ML-r²SCAN+U gives monoclinic Mn$_2$As$_2$O$_7$ in #12 an electron effective mass m$_n$* (density of states) of 0.38 m_0.
ML-r²SCAN+U gives rhombohedral Ga$_2$In$_3$Zr$_5$F$_{30}$ in #148 an electron effective mass m$_n$* (density of states) of 14.4 m_0.
ML-r²SCAN gives triclinic AlTlS$_3$O$_8$ in #2 an electron effective mass m$_n$* (density of states) of 3.2 m_0.
ML-r²SCAN+rVV10 gives monoclinic AlIn$_2$AsS$_3$ in #8 an electron effective mass m$_n$* (density of states) of 0.212 m_0.
ML-r²SCAN+rVV10 predicts that K2Bi8Te13 in C2/m has an electron effective mass m$_n$* (density of states) of 0.43 m_0.
ML-r²SCAN+rVV10 gives (CH4)2O5 in P21/c an electron effective mass m$_n$* (density of states) of 5.4 m_0.
ML-r²SCAN gives cubic PtPrSb in #216 an electron effective mass m$_n$* (density of states) of 0.140 m_0.
ML-r²SCAN+rVV10 gives C18H20K2F6MnN12Sb in P-1 an electron effective mass m$_n$* (density of states) of 13.5 m_0.